Estimates from a network trained on simulations for materials that may not exist:

Crystal & Symmetry & System & Functional & Remark & Result \\
\hline
RbK2OBr & P4/mmm & - & ML-r²SCAN+rVV10 & - & formation energy from the elements -1.50 eV atom⁻¹ \\
Zn3MoO6 & Pnma & (112) surface & ML-DFT-r2SCAN & - & VBM depth below vacuum 6.93 eV \\
triclinic CuO₇ScTeW & P1̄ & 300 K & ML-r²SCAN+U & - & phonon thermal conductivity of the isotopically pure crystal 2.52 W/(m K) \\
R-3m TlBiS2(0001) on Fm-3m LiI(100) & - & - & ML-r²SCAN+rVV10 & this method failed a lab check & work of interfacial separation 0.19 J/m^2 \\
NaSrGdO4 & P4122 & - & ML-DFT-HSE06 & - & formation energy from the elements -2.39 eV atom⁻¹ \\
monolayer GaS on Cu(100) & - & - & ML-r²SCAN+rVV10 & - & unrelaxed work of separation W_sep 0.71 J/m^2 \\
hexagonal NbSi & P6̄m2 & (112̄0) surface & ML-DFT-r2SCAN & - & WF 4.13 eV \\
tetragonal Al₂NiTc & I4/mmm & - & ML-DFT-r2SCAN & - & formation energy from the elements -0.55 eV atom⁻¹ \\
Li5NCl2 & Immm & (121) surface, from the bulk band edges & ML-DFT-HSE06 & - & VBM depth below vacuum 4.59 eV \\
ZrO₂(1̄11) (baddeleyite type)–Cd(0001) interface & - & - & ML-r²SCAN+rVV10 with HSE06 band edges & - & n-type barrier height 1.08 eV \\
amorphous Si₀.₇₂Al₀.₁₈Lu₀.₀₇K₀.₀₃O₁.₈₃ & - & - & ML-DFT-r2SCAN & a learned potential made the glass & static k value 5.03 \\
InAs/In₀.₀₆₂₅Ga₀.₉₃₇₅P₀.₀₆₂₅Sb₀.₉₃₇₅ heterostructure, (001) orientation, at the in-plane lattice constant of GaSb & - & - & ML-HSE06 + SOC & this method failed a lab check & barrier height for electrons going from InAs to In₀.₀₆₂₅Ga₀.₉₃₇₅P₀.₀₆₂₅Sb₀.₉₃₇₅ 0.79 eV \\